Surrogate-model predictions

4H-SiC in P63mc, Ga on C's site next to Ga on Si's site | estimated hybrid DFT (HSE06) (remark: shallow levels aren't counted) | (2+/1+) level relative to the valence band maximum 0.11 eV
monoclinic HfO$_2$ in P2$_1$/c, defect pair of the Hf self-interstitial and the N interstitial | estimated hybrid DFT (HSE06) (remark: shallow levels aren't counted) | (0/1−) level relative to the valence band maximum 4.62 eV
quartz (SiO$_2$) in P3$_2$21, defect pair of Si-site C and Si-site Re | ML-hybrid DFT (HSE06) (remark: shallow levels aren't counted) | (1−/2−) level relative to the valence band maximum 7.41 eV
monoclinic HfZrO$_4$ in Pc, $\mathrm{Te_{i}}$ migration, ordered ferroelectric, charge state 0 | estimated hybrid DFT (HSE06) | migration barrier 1.05 eV
cubic diamond (C), defect pair of a N substitutional and a Se substitutional | ML-predicted hybrid DFT (HSE06) | binding energy E$_b$ for $\mathrm{N_{C}}^{×}$ + $\mathrm{Se_{C}}^{•}$ ⇌ ($\mathrm{N_{C}}$-$\mathrm{Se_{C}}$)$^{•}$ (positive means attraction) 3 eV
alpha-quartz GeO$_2$ in P3$_1$21, defect pair of O-site Te and Ge-site W | ML-hybrid DFT (HSE06) | binding energy E$_b$ for $\mathrm{Te_{O}}^{×}$ + $\mathrm{W_{Ge}}^{••}$ ⇌ ($\mathrm{Te_{O}}$-$\mathrm{W_{Ge}}$)$^{••}$ (positive means attraction) 0.72 eV
monoclinic ZrO$_2$ in P2$_1$/c, defect pair of Zr-site La and Zr-site Re | ML-predicted hybrid DFT (HSE06) (remark: shallow levels aren't counted) | (3+/2+) level relative to the valence band maximum 0.23 eV
sapphire (Al$_2$O$_3$), defect pair of Al-site Sn and Al-site Zn | estimated hybrid DFT (HSE06) | binding energy E$_b$ for $\mathrm{Sn_{Al}}^{•}$ + $\mathrm{Zn_{Al}}^{•}$ ⇌ ($\mathrm{Sn_{Al}}$-$\mathrm{Zn_{Al}}$)$^{••}$ (positive means attraction) -0.3 eV
c-BN, defect pair of B-site La and B-site Mg | ML-predicted hybrid DFT (HSE06) | binding energy E$_b$ for $\mathrm{La_{B}}^{×}$ + $\mathrm{Mg_{B}}$′ ⇌ ($\mathrm{La_{B}}$-$\mathrm{Mg_{B}}$)′ (positive means attraction) 0.12 eV
diamond cubic Si, defect pair of the Cl interstitial and the Cr interstitial | surrogate hybrid DFT (HSE06) (remark: shallow levels aren't counted) | (1+/0) level relative to the valence band maximum 0.99 eV
diamond-cubic Ge in Fd-3m, Ba on Ge's site next to Sn on Ge's site | ML-predicted hybrid DFT (HSE06) | binding energy E$_b$ for E$_F$ = E$_v$ + E$_g$/2 (positive means attraction) 0.33 eV
molybdenite (MoS$_2$) in P6$_3$/mmc, defect pair of Mo-site Sn and Mo-site Y | surrogate hybrid DFT (HSE06) | binding energy E$_b$ for $\mathrm{Sn_{Mo}}$′ + $\mathrm{Y_{Mo}}$′′ ⇌ ($\mathrm{Sn_{Mo}}$-$\mathrm{Y_{Mo}}$)′′′ (positive means attraction) -0.44 eV